Surrogate-model predictions for possibly hypothetical materials (not simulated directly):

Hg2AsF6 [C2/m] was studied in ML-r²SCAN+rVV10, where its density of states at the Fermi level equals 0.080 per eV per atom.
Within ML-r²SCAN, RhAg2Y2La4 [P2_1/m] is found to have a DOS(E_F) of 0.96 per eV per atom.
Within ML-r²SCAN, CaBi2F8 [C2/m] is found to have a bandgap pressure coefficient α_P of 6 meV/GPa.
Within ML-r²SCAN, Pt4La [P4/mbm] is found to have a largest principal value of ω_p of 3.85 eV.